Estimated by a model fitted to DFT

ML-r²SCAN+rVV10 run on Mo5Ge3 (110)/BaGeO3 (001) stack (remark: this method failed a lab check: work of separation) finished: ideal work of separation = 1.1 J/m2
ML-r²SCAN+rVV10 run on NbB2 (0001)/YbHg (111) stack finished: ideal work of separation = 2.8 J/m2
ML-r²SCAN+rVV10 run on Hf3AlN (001)/LiI (111) stack (remark: this method failed a lab check: work of separation) finished: ideal work of separation = 0.9 J/m2
ML-r²SCAN+rVV10 run on TaC (100)/Ba3In2O6 (001) stack (remark: this method failed a lab check: work of separation) finished: ideal work of separation = 1.1 J/m2
ML-r²SCAN+rVV10 run on Sr3Sn2O7 (100)/Cu2ZnSiTe4 (001) stack finished: ideal work of separation = 0.8 J/m2
ML-r²SCAN+rVV10 run on Fd-3m Ge(100) on Pm-3m BaSnO3(110) finished: ideal work of separation = 1.6 J/m2
ML-r²SCAN+rVV10 run on Nb5Se4 (100)/HfTe3 (001) stack finished: ideal work of separation = 0.2 J/m2
ML-r²SCAN+rVV10 run on Ag (100)/NbTe4 (110) stack finished: ideal work of separation = 0.9 J/m2
ML-r²SCAN+rVV10 run on YH2 (111)/RuO2 (100) stack finished: ideal work of separation = 4.3 J/m2
ML-r²SCAN+rVV10 run on ScSi (111)/Sr3P2O8 (01-15) stack (remark: this method failed a lab check: work of separation) finished: ideal work of separation = 1.2 J/m2
ML-r²SCAN+rVV10 run on CoAl (100)/Pd3S (001) stack finished: ideal work of separation = 3.8 J/m2
ML-r²SCAN+rVV10 run on TaRu (111)/Ta5B6 (111) stack finished: ideal work of separation = 5.1 J/m2
ML-r²SCAN+rVV10 run on hexagonal NbN (10-10)/Sb2Se3 (101) stack (remark: this method failed a lab check: work of separation) finished: ideal work of separation = 0.3 J/m2
ML-r²SCAN+rVV10 run on SrSi6N8 (100)/BaSe (100) stack finished: ideal work of separation = 1.5 J/m2
ML-r²SCAN+rVV10 run on Fd-3m LuRh2(111) on Fd-3m LaMg2(100) finished: ideal work of separation = 3.5 J/m2
ML-r²SCAN+rVV10 run on Ag (111)/Ge (111) stack (remark: this method failed a lab check: work of separation) finished: ideal work of separation = 1.9 J/m2
ML-r²SCAN+rVV10 run on CrO2 (101)/ZnSiO3 (100) stack (remark: this method failed a lab check: work of separation) finished: ideal work of separation = 1.5 J/m2
ML-r²SCAN+rVV10 run on cubic CdSe (100)/CaGa2As2 (11-20) stack finished: ideal work of separation = 0.7 J/m2
ML-r²SCAN+rVV10 run on Rh(111) on MgF2(100) (rutile structure) (remark: this method failed a lab check: a work of adhesion's change between two substrates) finished: ideal work of separation = 0.4 J/m2
ML-r²SCAN+rVV10 run on V3Sn (110)/Ni2Ge (100) stack finished: ideal work of separation = 4.5 J/m2
ML-r²SCAN+rVV10 run on V3B2 (100)/ThSe (100) stack finished: ideal work of separation = 3 J/m2
ML-r²SCAN+rVV10 run on Fd-3m Si(111) on R-3m RbTmO2(10-11) finished: ideal work of separation = 0.8 J/m2
ML-r²SCAN+rVV10 run on NiSi2 (110)/NiAs (10-11) stack finished: ideal work of separation = 2.3 J/m2
ML-r²SCAN+rVV10 run on FeRh (100)/YCu5 (10-10) stack finished: ideal work of separation = 3.4 J/m2